Note: every value here is a machine-learned estimate of the named method's result; none was calculated or measured. Some random noise has been added.

In surrogate HSE06, the pair stabilization energy (energy saved by combining two neutral defects into a neutral complex) associated with a single Si atom replacing In adjacent to substitutional Ta on the In site in In2O3 (Ia-3) is -0.32 eV.
The surrogate r2SCAN data give the minimum segregation energy (interface minus semiconductor interior, at the most favourable site) for a single Al atom replacing Si at the interface between amorphous Tb2O3 and Si(001) (remark: an idealized interface; a learned potential made the glass) as -0.9 eV.
In the surrogate r2SCAN description of a substitutional Mg atom at the interface of Pd (fcc) on SiGe(110) (remark: an idealized interface), the interfacial segregation energy (energy at the preferred interface site, taking the semiconductor interior as zero) is -2.5 eV.
When a single vanadium interstitial located at the Si(001)/amorphous Lu0.8Ti0.2O1.6 boundary (remark: an idealized interface; a learned potential made the glass) is treated with surrogate r2SCAN, the segregation energy (minimum dopant energy over interface sites minus its energy within the semiconductor) is -1.6 eV.
The surrogate r2SCAN number for the energy of segregation (dopant at the optimal interface site minus dopant in the semiconductor) of interstitial Ag at the Si(110) face beneath a layer of TiPt8 (remark: an idealized interface) is -2.0 eV.
For Be(0001) on YB2(10-11) (aluminium diboride structure) with C at an areal density of 12.7 nm^-2 between them (remark: this method has passed no lab check, and failed one on pairs that react), the separation energy per unit area (after relaxation, impurity kept on the side that minimizes the energy) expected from surrogate r2SCAN+rVV10 is 2.35 J/m².
Entry for the V_In defect and one Fe atom in place of a host In atom on neighbouring sites in InP: surrogate HSE06 complex binding energy (sum of the two neutral formation energies minus that of the neutral pair) = 0.3 eV.
Going by surrogate HSE06, the pairwise binding energy for one C atom in place of a host Ge atom next to the Mo_i defect in germanium (remark: all defects neutral) should be 1.5 eV.
Applied to the W interstitial placed at the Ti2N-on-SiGe(001) interface (remark: an idealized interface), surrogate r2SCAN gives the interfacial segregation energy (energy at the preferred interface site, taking the semiconductor interior as zero) as -3.0 eV.
